{"compound": "Ca2Sc9Sn22Sb3", "space_group": "P1, triclinic", "method": "ML-r2SCAN", "reflectance (550 nm) [%]": 61.0}
{"compound": "Pt9ZnSn2", "space_group": "P4/mmm, tetragonal", "method": "ML-r2SCAN", "reflectance (550 nm) [%]": 64.8}
{"compound": "HfRuPo", "space_group": "F-43m, cubic", "method": "ML-r2SCAN", "reflectance (550 nm) [%]": 43.7}
{"compound": "RbMg4", "space_group": "I4/mmm, tetragonal", "method": "ML-r2SCAN", "reflectance (550 nm) [%]": 75.9}
{"compound": "Sr3Si2NiGePt6", "space_group": "P2/m, monoclinic", "method": "ML-r2SCAN", "reflectance (550 nm) [%]": 52.0}
{"compound": "Mg15Bi", "space_group": "P-6m2, hexagonal", "method": "ML-r2SCAN", "reflectance (550 nm) [%]": 86.5}
{"compound": "PtAg2", "space_group": "Immm, orthorhombic", "method": "ML-r2SCAN", "reflectance (550 nm) [%]": 59.3}
{"compound": "SnP3", "space_group": "Pmm2, orthorhombic", "method": "ML-r2SCAN", "reflectance (550 nm) [%]": 49.5}
{"compound": "La4MnZnPt4", "space_group": "P-1, triclinic", "method": "ML-r2SCAN", "reflectance (550 nm) [%]": 48.0}
{"compound": "Lu6ZnMoPt3C3", "space_group": "I-4m2, tetragonal", "method": "ML-r2SCAN", "reflectance (550 nm) [%]": 48.9}
{"compound": "ScGa4FeIr5", "space_group": "I4mm, tetragonal", "method": "ML-r2SCAN", "reflectance (550 nm) [%]": 49.0}
{"compound": "CaNbFeGe2", "space_group": "I-4m2, tetragonal", "method": "ML-r2SCAN", "reflectance (550 nm) [%]": 47.8}